Properties predicted by machine learning for real and hypothetical materials (not calculations).

We ran ML-r²SCAN on the YSb/BeTe(001) metal-semiconductor junction and found that its interface energy is 0.04 J/m².